Output of a DFT surrogate for real and hypothetical materials:

When a film of I4/mmm MoSi2(001) on P6_3/mmc InSe(0001) is calculated with ML-r2SCAN+rVV10 with HSE06 band edges (remark: this method failed a lab check), the electron barrier is -0.06 eV.
When a film of P4/mmm MnAl(001) on P2_1/c Pb2O3(100) is calculated with ML-r2SCAN+rVV10 with HSE06 band edges (remark: this method failed a lab check), the electron barrier is 0.40 eV.
When a film of R-3m PtCoO2(0001) on F-43m GaAs(111)B is calculated with ML-r2SCAN+rVV10 with HSE06 band edges (remark: this method failed a lab check), the electron barrier is 0.71 eV.
When I4/mmm Gd2BiO2(001) on Pmc21 AlGaN2(100) [wurtzite (11-20)] is calculated with ML-r2SCAN+rVV10 with HSE06 band edges (remark: this method failed a lab check; 4f levels left out), the electron barrier is 1.56 eV.
When a film of Fm-3m Pt(100) on R3m MoS2(0001) is calculated with ML-r2SCAN+rVV10 with HSE06 band edges (remark: this method failed a lab check), the electron barrier is 0.78 eV.
We ran ML-r2SCAN+rVV10 with HSE06 band edges on a film of Pnma SrRuO3(100) on F-43m AlP(100) (remark: this method failed a lab check) and found that its electron barrier is 1.21 eV.
We ran ML-r2SCAN+rVV10 with HSE06 band edges on a film of Pm-3m ErMg(100) on Cmcm YBO3(100) (remark: this method failed a lab check; 4f levels left out) and found that its electron barrier is 1.93 eV.
We ran ML-r2SCAN+rVV10 with HSE06 band edges on a film of Fm-3m HfB12(111) on I-4 BPO4(100) (remark: this method failed a lab check) and found that its electron barrier is 3.68 eV.
We ran ML-r2SCAN+rVV10 with HSE06 band edges on a film of P6_3/mmc Ti(0001) on Pnma Ca2Ge(001) (remark: this method failed a lab check) and found that its electron barrier is 0.42 eV.
We ran ML-r2SCAN+rVV10 with HSE06 band edges on a film of P4_2/mnm IrO2(100) on I4/mmm Ba2PbO4(110) (remark: this method failed a lab check) and found that its electron barrier is 0.40 eV.
When a film of P4_2/mnm RuO2(100) on F-43m InSb(110) is calculated with ML-r2SCAN+rVV10 with HSE06 band edges (remark: this method failed a lab check), the electron barrier is 0.00 eV.
We ran ML-r2SCAN+rVV10 with HSE06 band edges on Fm-3m NdTe(100) on Fm-3m Na2O(111) (remark: this method failed a lab check; 4f levels left out) and found that its electron barrier is 1.04 eV.
We ran ML-r2SCAN+rVV10 with HSE06 band edges on a film of Pm-3m YAg(110) on Pnma ScAlO3(110) (remark: this method failed a lab check) and found that its electron barrier is 2.03 eV.
We ran ML-r2SCAN+rVV10 with HSE06 band edges on P42/mnm IrO2(110) on P4/nmm Ba2OTe(001) (remark: this method failed a lab check) and found that its electron barrier is 1.45 eV.
When a film of P-3m1 TiSe2(0001) on P6_3/mmc MoS2(0001) is calculated with ML-r2SCAN+rVV10 with HSE06 band edges (remark: this method failed a lab check), the electron barrier is 1.06 eV.
We ran ML-r2SCAN+rVV10 with HSE06 band edges on a film of I4_1/amd YSi2(001) on P2/c GdTaO4(010) (remark: this method failed a lab check; 4f levels left out) and found that its electron barrier is 0.85 eV.
We ran ML-r2SCAN+rVV10 with HSE06 band edges on a film of Cmmm Nb5B6(010) on P4_2/mnm TiO2(100) (remark: this method failed a lab check) and found that its electron barrier is 0.50 eV.
When P4/mmm PdHg(101) on P4/nmm SrHCl(001) is calculated with ML-r2SCAN+rVV10 with HSE06 band edges (remark: this method failed a lab check), the electron barrier is 2.41 eV.
We ran ML-r2SCAN+rVV10 with HSE06 band edges on a film of I4/mmm Pt2Si(100) on Pm-3m CsAu(110) (remark: this method failed a lab check) and found that its electron barrier is 0.16 eV.
We ran ML-r2SCAN+rVV10 with HSE06 band edges on a film of I4_1md TaAs(001) on Pnnm InS(100) (remark: this method failed a lab check) and found that its electron barrier is 0.36 eV.
When a film of C2/m CuAl(10-1) on Pna2_1 MgGeN2(010) is calculated with ML-r2SCAN+rVV10 with HSE06 band edges (remark: this method failed a lab check), the electron barrier is 1.66 eV.
We ran ML-r2SCAN+rVV10 with HSE06 band edges on a film of Pbcn Mo2C(111) on R-3c AlF3(10-14) (remark: this method failed a lab check) and found that its electron barrier is 3.11 eV.
When a film of Fm-3m Pt(100) on Ia-3 Gd2O3(110) is calculated with ML-r2SCAN+rVV10 with HSE06 band edges (remark: this method failed a lab check; 4f levels left out), the electron barrier is 2.64 eV.
When Pm-3m ScAl3(110) on Pnma Nd2S3(101), fit 3 is calculated with ML-r2SCAN+rVV10 with HSE06 band edges (remark: this method failed a lab check; 4f levels left out), the electron barrier is -0.20 eV.